Machine-learning estimates, not calculations

When Se replacing a Si atom paired with an extra, interstitial F atom in 4H-SiC [P63mc] is calculated with ML-HSE06, the pair binding energy for a Fermi level at the valence band's top is -0.59 eV.

When W occupying one Sn site as a nearest neighbour of Ta occupying one Sn site in rutile SnO2 is calculated with ML-predicted HSE06 (remark: shallow levels aren't counted), the transition level below conduction band (+3/+2) is 0.9 eV.

When the Y-on-Hf substitution directly beside the N_i defect in monoclinic HfO2 is calculated with estimated HSE06, the binding energy (positive if they attract) (Fermi level at the host's own trapped hole's level) is 0.57 eV.

We ran estimated HSE06 on Ti at a Ge site paired with Ti at a Ge site in quartz-type GeO2 (remark: shallow levels aren't counted) and found that its (+1/0) level measured from the valence band maximum is 0.6 eV.

We ran ML-HSE06 on substitutional Sc on the Ga sublattice next to the As vacancy in zinc-blende GaAs [F-43m] and found that its binding energy (positive if they attract) (between neutral defects) is 0.71 eV.

We ran estimated HSE06 on the Sr_Si substitutional defect immediately neighbouring a single Fe interstitial in orthorhombic Si2N2O (remark: shallow levels aren't counted) and found that its thermodynamic charge transition level (-1/-2) from the valence band is 5.21 eV.

We ran estimated HSE06 on substitutional Ca on the Si sublattice paired with a Pt_Si substitution in silicon and found that its binding energy of the 0 complex is 1.85 eV.

We ran ML-estimated HSE06 on the nearest-neighbour pair of Li on the La sublattice and interstitial K in A-La2O3 (remark: shallow levels aren't counted) and found that its transition level above valence band (+1/-1) is 1.18 eV.

When I on O's site next to Zn on Mg's site in periclase (MgO) is calculated with ML-estimated HSE06 (remark: shallow levels aren't counted), the transition level above valence band (+2/+1) is 0.73 eV.

We ran estimated HSE06 on Ca on Al's site next to Sn on Al's site in corundum (Al2O3) (remark: shallow levels aren't counted) and found that its +2/+1 level, VBM-referenced is 0.32 eV.

When Te on a lattice site next to a vanadium interstitial defect in cubic diamond (carbon) is calculated with ML-DFT-HSE06, the binding energy Eb (> 0 is attractive) for Te_C⁰ + vanadium_i⁻ → (Te_C–vanadium_i)⁻ is 2.93 eV.

We ran ML-predicted r2SCAN on interstitial Ge atoms with charge +4 in zinc-blende InP and found that its migration barrier is 1.95 eV.